Machine-learning estimates, not calculations

Within estimated r²SCAN+rVV10, tetragonal MoO2(100) with an AuSn(0001) overlayer is found to have a work per unit area to separate the interface into two free surfaces of 0.74 J m⁻². Within estimated r²SCAN+rVV10, SrGeO3(10-1) with a V(110) overlayer (remark: this method failed a lab check: work of separation) is found to have a work per unit area to separate the interface into two free surfaces of 2.41 J m⁻². Within estimated r²SCAN+rVV10, Nb2GaC(10-10) with an α-W(100) overlayer is found to have a work per unit area to separate the interface into two free surfaces of 3.13 J m⁻². Within estimated r²SCAN+rVV10, PdAs2(110) with a WC(10-10) overlayer is found to have a work per unit area to separate the interface into two free surfaces of 2.34 J m⁻². CuPd(110) on W-ended WC(0001) (tungsten carbide structure) was studied in estimated r²SCAN+rVV10 (remark: this method has passed no lab check, and failed one on pairs that react), where its reversible work per unit area to separate the interface into two free surfaces equals 4.57 J m⁻². P42/mnm IrO2(101) on Pm-3m TmIn3(111) was studied in estimated r²SCAN+rVV10, where its work per unit area to separate the interface into two free surfaces equals 2.83 J m⁻². Within estimated r²SCAN+rVV10, LaMg3(110) with a Tl(10-10) overlayer is found to have a work per unit area to separate the interface into two free surfaces of 1.37 J m⁻². CoSn2(110) with a HoHg(111) overlayer was studied in estimated r²SCAN+rVV10, where its work per unit area to separate the interface into two free surfaces equals 2.81 J m⁻². Within estimated r²SCAN+rVV10, BeSe(110) with a BaNbO3(110) overlayer (remark: this method failed a lab check: work of separation) is found to have a work per unit area to separate the interface into two free surfaces of 1.36 J m⁻². I4/mcm Zr2Si(101) on Pnnm CaCl2(100) was studied in estimated r²SCAN+rVV10 (remark: this method failed a lab check: work of separation), where its work per unit area to separate the interface into two free surfaces equals 0.78 J m⁻². Within estimated r²SCAN+rVV10, MgGeP2(110) with a K2MgH4(001) overlayer is found to have a work per unit area to separate the interface into two free surfaces of 0.49 J m⁻². Ti3Ge(110) with a Ti(10-10) overlayer was studied in estimated r²SCAN+rVV10, where its work per unit area to separate the interface into two free surfaces equals 3.97 J m⁻². Within estimated r²SCAN+rVV10, Fd-3m LiZn(100) on P6/mmm MgB2(10-11) is found to have a work per unit area to separate the interface into two free surfaces of 1.89 J m⁻². Pt(111) on WB(110) (α-MoB structure) was studied in estimated r²SCAN+rVV10 (remark: this method has passed no lab check, and failed one on pairs that react), where its reversible work per unit area to separate the interface into two free surfaces equals 4.26 J m⁻². P63/mmc NiAs(10-10) on P63/mmc AgAlO2(10-10) was studied in estimated r²SCAN+rVV10 (remark: this method failed a lab check: work of separation), where its work per unit area to separate the interface into two free surfaces equals 0.45 J m⁻². PdSi(101) with a HfTe5(010) overlayer was studied in estimated r²SCAN+rVV10, where its work per unit area to separate the interface into two free surfaces equals 0.75 J m⁻².